compound	symmetry	functional	result
orthorhombic cesium orthoarsenate	Pmn21, No. 31	ML-HSE06 hybrid DFT	cell volume per atom 24.8 Å3/atom
CaPuTaO6	P312	ML-r2SCAN meta-GGA	Poisson ratio (ν) 0.301
Ca3Sm8Cd6Mo3P3	P-6	ML-r2SCAN meta-GGA	imaginary dielectric function ε2 (interband only) at 2 eV 18.3
MgIn2Ir3	C2/m	ML-r2SCAN meta-GGA	imaginary dielectric function ε2 (interband only) at 3 eV 10.7
monoclinic Sr2AgIn2	C2/m, No. 12	ML-r2SCAN meta-GGA	11 component of the elastic stiffness tensor in Voigt notation 54 GPa
La4MnCr2CoNi2	P21/c	ML-r2SCAN meta-GGA	imaginary dielectric function ε2 (interband only) at 3 eV 15.3
monoclinic InFe7Cu21Se29	P2/m, No. 10	ML-r2SCAN meta-GGA	spin polarisation at the Fermi level 26 %
triclinic Zr2CuNi4Ir7Au	P-1, No. 2	ML-r2SCAN meta-GGA	DOS at the Fermi level (SOC included) 0.75 per eV per atom
rhombohedral Cs2TlAs3F12	R-3m, No. 166	ML-r2SCAN shifted to the HSE06 gap	photovoltaic efficiency limit of a 0.5 μm film from direct optical transitions 0.0 %
Sc5In2Ga3Sb10	P-6m2	ML-r2SCAN+rVV10	bulk resistivity × electron mean free path 39.0 ×10⁻¹⁶ Ω m²
rhombohedral HfW3Cl10	R-3, No. 148	ML-r2SCAN+rVV10	me* (DOS) 16.0 m_e
monoclinic Na2Li2ThUBr16	C2/m, No. 12	ML-r2SCAN+rVV10	energy offset of the second conduction band from the first 0.12 eV
Hf4LiMn5	P4/mmm	ML-r2SCAN meta-GGA	theoretical density 9.7 g/cm3
Ta4V6Mo10O55	P212121	ML-r2SCAN+rVV10 shifted to the HSE06 gap	589 nm birefringence 0.036
orthorhombic ZrCo3Si4Ni6Ir2	Cmcm, No. 63	ML-r2SCAN meta-GGA	Debye temperature TD 469 K
orthorhombic Na2CaGeSb2	Pmc21, No. 26	ML-r2SCAN with spin–orbit coupling	SOC-corrected r2SCAN band gap 0.45 eV
orthorhombic CoPdSi	Pnma, No. 62	ML-r2SCAN meta-GGA	visible light transmission (VLT) through a 10 nm film 25.7 %
tetragonal Nb2FeNiSn2	I-42d, No. 122	ML-HSE06 hybrid DFT	αel 21.1 Å³ per formula unit
monoclinic Y3Zr3O10F	P21/c, No. 14	ML-r2SCAN meta-GGA	bulk modulus B 165 GPa
C20H15I2NO	P-1	ML-r2SCAN+rVV10 shifted to the HSE06 gap	estimated E_onset − Eg 0.062 eV
trigonal RaMgCr2O8	P-3m1, No. 164	ML-r2SCAN meta-GGA	theoretical density 4.26 g/cm3
triclinic C5H5N9O6	P-1, No. 2	ML-r2SCAN with spin–orbit coupling	spin-splitting coefficient αCB 0.0000 eV Å
Sc2B3C	Pmm2	ML-r2SCAN meta-GGA	44 component of the elastic stiffness tensor in Voigt notation 199.1 GPa
monoclinic SrPd2SnBi	P21/m, No. 11	ML-r2SCAN+rVV10	33 component of the elastic stiffness tensor in Voigt notation 107 GPa